Machine-learning estimates, not calculations

ZnO (11−20)/Al3Sc (111) interface; ML-estimated r2SCAN+rVV10 (remark: this method failed a lab check: a work of adhesion's change between two substrates); interfacial work of separation 2 J m⁻²
FeSn (10-10)/HgF2 (111) interface; ML-estimated r2SCAN+rVV10 (remark: this method failed a lab check: work of separation); interfacial work of separation 2.6 J m⁻²
TaSi2 (10-11)/ScTaO4 (010) interface; ML-estimated r2SCAN+rVV10 (remark: this method failed a lab check: work of separation); interfacial work of separation 1.2 J m⁻²
Ba2OTe (001)/ScN (100) interface; ML-estimated r2SCAN+rVV10; interfacial work of separation 0.4 J m⁻²
Fm-3m NdTe(100) on I4/mmm TiH2(112); ML-estimated r2SCAN+rVV10; interfacial work of separation 1.4 J m⁻²
Nb3Te4 (10-10)/TeO3 (01-12) interface; ML-estimated r2SCAN+rVV10 (remark: this method failed a lab check: work of separation); interfacial work of separation 3.4 J m⁻²
ReB2 (11−20)/Ti (0001) interface; ML-estimated r2SCAN+rVV10 (remark: this method has passed no lab check, and failed one on pairs that react); interfacial work of separation 6.1 J m⁻²
YZn (110)/LiAlSi (110) interface; ML-estimated r2SCAN+rVV10 (remark: this method failed a lab check: work of separation); interfacial work of separation 1.9 J m⁻²
R-3m B13C2(0001) on P4/nmm LaOBr(001); ML-estimated r2SCAN+rVV10 (remark: this method failed a lab check: work of separation); interfacial work of separation 0.4 J m⁻²
YSF (0001)/BAs (111)B interface; ML-estimated r2SCAN+rVV10; interfacial work of separation 0.4 J m⁻²
PtSi (100)/hexagonal NbN (10-10) interface; ML-estimated r2SCAN+rVV10; interfacial work of separation 2 J m⁻²
NiSb (10-11)/Gd2BiO2 (001) interface; ML-estimated r2SCAN+rVV10; interfacial work of separation 2.4 J m⁻²
Na2O (110)/Pt (111) interface; ML-estimated r2SCAN+rVV10 (remark: this method failed a lab check: a work of adhesion's change between two substrates); interfacial work of separation 1.3 J m⁻²
Ag2F (10-10)/BaSiO3 (001) interface; ML-estimated r2SCAN+rVV10 (remark: this method failed a lab check: work of separation); interfacial work of separation 1.1 J m⁻²
DyH2 (111)/CoF2 (100) interface; ML-estimated r2SCAN+rVV10 (remark: this method failed a lab check: work of separation); interfacial work of separation 2.1 J m⁻²
CaGeN2 (001)/hexagonal MoS2 (0001) interface; ML-estimated r2SCAN+rVV10; interfacial work of separation 0.6 J m⁻²